Estimates for ideal, clean interfaces

film of tetragonal NbAs (103) on cubic Nb₃Ge (100) / estimated r2SCAN+rVV10 / interface separation energy: 2.89 J/m2
Cmcm SrSn(010) on Pm-3m AuZn(111) / estimated r2SCAN+rVV10 / interface separation energy: 1.47 J/m2
P6/mmm LaZn5(11-21) on P42/mnm TaO2(100) / estimated r2SCAN+rVV10 / interface separation energy: 1.14 J/m2
film of rock-salt ThSe (100) on cubic PbTe (100) / estimated r2SCAN+rVV10 (remark: this method failed a lab check: work of separation) / interface separation energy: 0.9 J/m2